silver niobate–lanthanum yttrium oxide heterointerface grown on LaScO3(001) | an ML model of a dielectric-dependent hybrid with spin–orbit coupling (remark: this method failed a lab check) | electron barrier from the first layer into the second: 3.80 eV
P41212 Ti5Si4(001) on P63/mmc MoSe2(0001) | ML-r2SCAN+rVV10 with HSE06 band edges (remark: this method failed a lab check) | electron barrier: 0.51 eV
Ni2VO7As (#8) | ML-r2SCAN+U and HSE06 | electronic permittivity: 4.11
titanium aluminide (101) on top of rock salt-type lithium fluoride (001) | ML-r2SCAN+rVV10 with HSE06 band edges | electron barrier: 5.19 eV